Surrogate-model predictions

| Formula | Symmetry | Case | Method | Remark | Result |
|---|---|---|---|---|---|
| 4H-SiC | - | complex of one Fe atom in an interstitial position and a single Se atom replacing C at nearest-neighbour separation | surrogate HSE06 | shallow levels aren't counted | depth of the +2/+1 level below the CBM 0.88 eV |
| orthorhombic Si2N2O | - | vacancy of Si next to interstitial H | estimated HSE06 | - | binding energy in the neutral charge state 4.95 eV |
| α-Al2O3 | - | 1NN complex of S substituting for O with the La_Al substitutional defect | ML-estimated HSE06 | - | energy gain upon La_Al(0) + S_O(+1) → La_Al–S_O(+1) 0.84 eV |
| Hf0.5Zr0.5O2 in hafnia's polar orthorhombic form, with Hf and Zr in alternate (001) planes | - | complex of Mg at a Zr site and a Na_i interstitial | ML-estimated HSE06 | - | charge-neutral pair binding energy 4.91 eV |
| monoclinic HfO2 | - | substitutional In on the Hf sublattice next to Na at a Hf site | ML-estimated HSE06 | shallow levels aren't counted | +1/0 ionization level above the VBM 0.49 eV |
| hexagonal La2O3 | - | P substituting for La next to a Co atom at an interstitial site | ML-predicted HSE06 | - | pair binding energy at total charge +4 0.19 eV |
| ZnTe | - | interstitial Fe with charge +3, zinc-blende | ML-predicted HSE06 | - | long-range migration barrier 0.79 eV |
| zinc-blende ZnS | F-43m | Al_Zn substitution next to a Li atom at an interstitial site | ML-predicted HSE06 | - | energy gain upon Al_Zn(+1) + Li_i(-1) → Al_Zn–Li_i(0) 0.75 eV |
| β-Ga2O3 | - | nearest-neighbor pair of iron replacing a gallium atom and a copper atom occupying a gallium site | ML-HSE06 | - | pair binding energy for a Fermi level at the conduction band's bottom -0.32 eV |
| In0.5Ga0.5As, with In and Ga in alternate (001) planes (the real alloy is mostly random) | - | H_i interstitial beside Ca replacing an In atom | ML-HSE06 | - | fixed-charge binding energy (q = 0) 0.61 eV |
| β-Si3N4 | - | one S atom in place of a host N atom paired with Ti at a site normally held by Si at nearest-neighbour distance | ML-predicted HSE06 | - | pair binding energy at total charge -2 0.43 eV |
| wurtzite GaN | - | extra, interstitial C atom paired with a Ga interstitial | estimated HSE06 | - | energy lowering upon pairing, C_i(0) + Ga_i(+1) → C_i–Ga_i(+1) 2.34 eV |